Compound, Symmetry, System, Method, 100 × κC/(κP + κC)
cubic Cd₄AlPTe₄, No. 216, calculated at 300 K, ML-r2SCAN meta-GGA, 2.3
monoclinic SrS₃, No. 7, calculated at 300 K, ML-r2SCAN meta-GGA, 23.6
rhombohedral KLiMgO₂, No. 146, calculated at 300 K, ML-r²SCAN+U, 11.2
ScPS4, P-1, at 300 K, ML-r²SCAN+rVV10, 4.5